| formula | symmetry | system | method | surface energy [J/m^2] |
|---|---|---|---|---|
| tetragonal LaRh4Sn6 | I-42m | (001) face | ML-r²SCAN | 1.1 |